Estimates from a network trained on simulations for possibly hypothetical materials (not calculations)

Calculations on H6Na3Rh (Pnma, no. 62) with ML-HSE06 yield an E_form of -0.35 eV atom⁻¹.
Calculations on C6H5AsO7PbS (P-1, no. 2) with ML-r2SCAN+rVV10 yield an E_form of -0.72 eV atom⁻¹.
Calculations on Hf8Mo15O64S (Cm, no. 8) with ML-rev-vdW-DF2 yield an E_form of -2.41 eV atom⁻¹.
With ML-B3LYP, we obtain for O48Sn17Zn15 (R3, no. 146) an E_form of -1.65 eV atom⁻¹.
Calculations on AlBr3IK (P1, no. 1) with ML-r2SCAN+rVV10 yield an E_form of -1.45 eV atom⁻¹.
With ML-r2SCAN, we obtain for Al4Pd2PtZn4 (P4/nmm, no. 129) an E_form of -0.52 eV atom⁻¹.
Calculations on FePt12V3Zn8 (P4/mmm, no. 123) with ML-r2SCAN+D4 yield an E_form of -0.59 eV atom⁻¹.
Calculations on Ga13Rb2Rh3 (Amm2, no. 38) with ML-r2SCAN+rVV10 yield an E_form of -0.34 eV atom⁻¹.
Calculations on Nb4SnZn (R-3m, no. 166) with ML-r2SCAN yield an E_form of -0.06 eV atom⁻¹.
Calculations on FrInB2N2 (C2) with ML-r2SCAN+rVV10 yield an E_form of -0.92 eV atom⁻¹.
With ML-r2SCAN+rVV10, we obtain for BiCdIn3Te10Zn3 (Cm, no. 8) an E_form of -0.42 eV atom⁻¹.
Calculations on Ba2SnS3 (Pnma) with ML-r2SCAN+rVV10 yield an E_form of -1.83 eV atom⁻¹.
Calculations on Co2SbV (Fm-3m, no. 225) with ML-r2SCAN+rVV10 yield an E_form of -0.04 eV atom⁻¹.
With ML-r2SCAN+U, we obtain for Mg9O14SiV3 (Pm, no. 6) an E_form of -2.85 eV atom⁻¹.
Calculations on Nb2O5Sr2 (I4/mmm, no. 139) with ML-r2SCAN yield an E_form of -2.83 eV atom⁻¹.
Calculations on Mn3Ni34O40 (I4/mmm, no. 139) with ML-r2SCAN+U yield an E_form of -1.31 eV atom⁻¹.